Estimated by a model fitted to DFT

With estimated HSE06, we obtain for the first-neighbour pair formed by a single Na interstitial and the Sn_C substitutional defect in cubic diamond (C) a pair binding energy at total charge +1 of 0.03 eV.

Calculations on the 1NN complex of N substituting for O with substitutional W on the Ga site in crystalline InGaZnO4, with Ga and Zn ordered in rows with surrogate HSE06 yield a complex binding energy for total charge +1 of 1.49 eV.

With ML-predicted HSE06, we obtain for Be on Sc's site next to interstitial N in bixbyite Sc2O3 a fixed-charge binding energy (q = +1) of 2.3 eV.

With surrogate HSE06, we obtain for a complex of a carbon atom occupying an aluminum site and indium replacing an aluminum atom in wurtzite AlN a binding energy (positive if they attract) (C_Al(-3) + In_Al(0) → C_Al–In_Al(-3)) of 0.55 eV.

With ML-predicted HSE06, we obtain for K on Al's site next to interstitial Al in α-Al2O3 (space group R-3c) a binding energy for K_Al(-2) + Al_i(+3) → K_Al–Al_i(+1) of 3.51 eV.

Calculations on C on S's site next to interstitial Fe in molybdenite (MoS2) (space group P63/mmc) with ML-predicted HSE06 (remark: shallow levels aren't counted) yield a +1/0 level below the conduction band minimum of 1.19 eV.

With ML-estimated HSE06, we obtain for the Ag-on-Zn substitution directly beside the Ni-on-Zn substitution in wurtzite ZnO (space group P63mc) (remark: shallow levels aren't counted) a depth of the +1/0 level below the CBM of 2.19 eV.

With ML-predicted HSE06, we obtain for Be on Ga's site next to interstitial N in wurtzite GaN (remark: shallow levels aren't counted) a transition level above valence band (+1/0) of 1.03 eV.

With ML-predicted HSE06, we obtain for Sc on Hf's site next to Si on O's site in HfO2 (space group Pca21) a fixed-charge binding energy (q = +1) of 0.94 eV.

With surrogate r2SCAN, we obtain for substitutional F on the P sublattice diffusing with a P vacancy [-1] in GaP (zinc-blende) a rate-limiting migration barrier of 2.59 eV.

With estimated HSE06, we obtain for the Al_Ga-F_i complex in monoclinic Ga2O3 a binding energy for Al_Ga(0) + F_i(0) → Al_Ga–F_i(0) of 0.12 eV.

With ML-estimated HSE06, we obtain for a nearest-neighbor pair of titanium substituting for yttrium and sodium substituting for yttrium in bixbyite Y2O3 an equilibrium binding energy at the conduction band's bottom of -0.34 eV.

Calculations on As_Te–V_Te pair carrying total charge +1 in ZnTe (space group F-43m) (zinc-blende) with estimated r2SCAN yield a diffusion barrier of 1.57 eV.

Calculations on mobile interstitial C, q = +2 in Si3N4 (space group P63/m) (β-phase) with surrogate r2SCAN yield a migration energy of 0.96 eV.

Calculations on a Si atom occupying a S site beside a Na_Zn substitution in zinc-blende ZnS (space group F-43m) with ML-HSE06 (remark: shallow levels aren't counted) yield a +1/0 level relative to the VBM of 1.03 eV.

Calculations on the In_Ti-N_i pair in rutile TiO2 with ML-estimated HSE06 (remark: shallow levels aren't counted) yield a +3/+2 thermodynamic level (from VBM) of 0.51 eV.